KLiThBr6 in P-31c by ML-r2SCAN+rVV10 (remark: without LO-TO splitting) → maximum zone-center phonon frequency (no LO-TO splitting) 251 cm^-1
(101)-oriented Ba2PdAs3 surface in Fmmm by ML-r2SCAN+rVV10 → workfunction 3.38 eV
B3Te3P7Se12 in P-1 by ML-r2SCAN+rVV10 → κ_L (avg., isotopically pure, 300 K, r2SCAN-BTE) 1.10 W/m·K
Hf3TaSb4 in P-3m1 by ML-r2SCAN → formation energy -0.43 eV/atom